compound; functional; remark; static dielectric constant ε_0
amorphous hafnium silicon lanthanum oxide (Hf0.62Si0.22La0.16O1.92); ML-r²SCAN; a learned potential made the glass; 15.9